Calculated results with some random noise added

monoclinic HfO2, substitutional barium on the hafnium sublattice next to a V_O vacancy / approximate HSE06 / transition level below conduction band (0/-1) 0.61 eV
beta-Ga2O3 in C2/m, substitutional S on the O site directly beside interstitial H / approximate HSE06 / binding energy (positive if they attract) (S_O(0) + H_i(+1) → S_O–H_i(+1)) 0.14 eV
zinc-blende InP, magnesium in place of one indium atom paired with a zinc atom occupying an indium site / approximate HSE06 / charge-neutral pair binding energy -0.04 eV
Al2O3 in R-3c, migration of interstitial Cl, corundum, charge +1 / approximate HSE06 / migration barrier (in all three dimensions) 1.92 eV
crystalline InGaZnO4, with Ga and Zn ordered in rows, complex of F on the O site and W at an In site / approximate HSE06 / binding energy (positive if they attract) (F_O(+1) + W_In(+1) → F_O–W_In(+2)) -1.17 eV
α-quartz SiO2, missing oxygen atom beside a carbon atom occupying an oxygen site / approximate HSE06 (remark: C_O–v_O(-2) has rearranged away from the named sites) / equilibrium binding energy at the conduction band's bottom 0.7 eV
monoclinic ZrO2 in P21/c, F-on-O substitution as a nearest neighbour of the Al_Zr substitutional defect / approximate HSE06 / location of ε(+1/0) above the valence band edge 0.69 eV
silicon, B substituting for Si and Cr at an interstitial site on neighbouring sites / approximate HSE06 / E(+1/0) − E_VBM 0.25 eV
hafnon, HfSiO4, Ti-on-Hf substitution in the first coordination shell of the V_Si defect / approximate HSE06 (remark: Ti_Hf–v_Si(-4) may not be converged; Ti_Hf–v_Si can rearrange into a lower defect; v_Si(-4) may not be converged; v_Si can rearrange into a lower defect) / energy gain upon Ti_Hf(0) + v_Si(-4) → Ti_Hf–v_Si(-4) 1.42 eV
hexagonal La2O3, Hf_La–V_La pair in charge state -2 / approximate HSE06 / long-range migration barrier (within the (0 0 1) plane) 2.03 eV
wurtzite GaN, Sc substituting for Ga next to Mn occupying one Ga site / approximate HSE06 / stabilization energy of the pair in Mn_Ga(+2) + Sc_Ga(0) → Mn_Ga–Sc_Ga(+2) 0.21 eV
4H-SiC, extra C atom between lattice sites with one C atom in an interstitial position as its nearest neighbour / approximate HSE06 / defect-pair binding energy for C_i(+1) + C_i(+1) → C_i–C_i(+2) 3.51 eV